Estimates for ideal, clean interfaces

| Formula | Theory | Remark | Work of separation [J/m²] |
|---|---|---|---|
| Ru5Si3 (100)/Zr3AlN (001) junction | estimated r2SCAN+rVV10 | - | 4.4 |
| ZrC (100)/ErMg (100) junction | estimated r2SCAN+rVV10 | - | 2.3 |
| Fm-3m NbC(100) on Fm-3m La(110) | estimated r2SCAN+rVV10 | - | 2.3 |
| AuSn (10-10)/La2O2Te (101) junction | estimated r2SCAN+rVV10 | this method failed a lab check: work of separation | 0.8 |
| Nb3Te (110)/PdCoO2 (0001) junction | estimated r2SCAN+rVV10 | - | 5.7 |
| LaZn5 (10-10)/As (0001) junction | estimated r2SCAN+rVV10 | - | 1.4 |
| TaB (001)/LuMg (100) junction | estimated r2SCAN+rVV10 | - | 3.2 |
| RuAl (110) on top of corundum-structured Al2O3 (01−12) | estimated r2SCAN+rVV10 | this method failed a lab check: a work of adhesion's change between two substrates | 1.5 |